crystal & space group & system & functional & remark & result \\
\hline
cubic Al$_{2}$O$_{4}$Zn & Fd-3m & H interstitial (H$_{\mathrm{i}}$) & an ML model of the study of a defect (r²SCAN, against HSE06's band edges) & further charges may be stable & defect's formation energy in mid-gap, under the growth that favours it 1.89 eV \\
monoclinic O$_{9}$V$_{2}$Zn$_{4}$ & P2$_{1}$ & Co atom occupying a Zn lattice site (Co$_{\mathrm{Zn}}$) & an ML model of the study of a defect (r²SCAN, against HSE06's band edges, with one trapped carrier's self-interaction removed) & further charges may be stable & defect's formation energy in mid-gap, under the growth that favours it 0.08 eV \\
cubic Mg$_{2}$Si & - & H interstitial (H$_{\mathrm{i}}$) & an ML model of the study of a defect (r²SCAN, against HSE06's band edges) & further charges may be stable & defect's formation energy in mid-gap, under the growth that favours it 1.40 eV \\
LiTaO3 & R3c & W on Ta's site, in the growth that favours it most & ML-r²SCAN with HSE06 band edges & further charges may be stable & formation energy with Fermi level in mid gap -0.69 eV \\